Output of a DFT surrogate for possibly hypothetical materials.

With ML-DFT-r2SCAN, we obtain for Zr3Ag on an amorphous Al2O3 substrate (remark: a learned potential made the glass; this method failed a lab check) an effective work function of 3.72 eV. With ML-DFT-r2SCAN, we obtain for MoW on an amorphous SiO2 substrate (remark: a learned potential made the glass; this method failed a lab check) an effective work function of 4.05 eV. Calculations on Sn3Mg on an amorphous ZrO2 substrate with ML-DFT-r2SCAN (remark: a learned potential made the glass; this method failed a lab check) yield an effective work function of 3.77 eV. With ML-DFT-r2SCAN, we obtain for crystalline HfZnN2 on an amorphous Al2O3 substrate (remark: a learned potential made the glass; this method failed a lab check) an effective work function of 4.04 eV. With ML-DFT-r2SCAN, we obtain for crystalline Ru3W on an amorphous SiO2 substrate (remark: a learned potential made the glass; this method failed a lab check) an effective work function of 4.48 eV. With ML-DFT-r2SCAN, we obtain for crystalline TiC on an amorphous HfSiO4 substrate (remark: a learned potential made the glass; this method failed a lab check) an effective work function of 5.04 eV. With ML-DFT-r2SCAN, we obtain for PdSi on amorphous HfSiO4 (remark: a learned potential made the glass; this method failed a lab check) an effective work function of 4.47 eV. With ML-DFT-r2SCAN, we obtain for InNb on an amorphous SiO2 substrate (remark: a learned potential made the glass; this method failed a lab check) an effective work function of 4.15 eV. With ML-DFT-r2SCAN, we obtain for Al3Fe on amorphous HfO2 (remark: a learned potential made the glass; this method failed a lab check) an effective work function of 3.45 eV. Calculations on crystalline AgHf on an amorphous ZrO2 substrate with ML-DFT-r2SCAN (remark: a learned potential made the glass; this method failed a lab check) yield an effective work function of 3.61 eV. Calculations on Pb3Tl on amorphous SiO2 with ML-DFT-r2SCAN (remark: a learned potential made the glass; this method failed a lab check) yield an effective work function of 3.83 eV. Calculations on NbSi3 on an amorphous HfO2 substrate with ML-DFT-r2SCAN (remark: a learned potential made the glass; this method failed a lab check) yield an effective work function of 3.83 eV.